Approximate values from a learned model for materials that may not exist (not first-principles results).

We ran ML-r²SCAN+rVV10 on CaBr2 (2L) (remark: this method failed a lab check) and found that its work of separation W_sep is 0.173 J m⁻².
When InOTe (2L) is calculated with ML-r²SCAN+rVV10 (remark: this method failed a lab check), the work of separation W_sep is 0.335 J m⁻².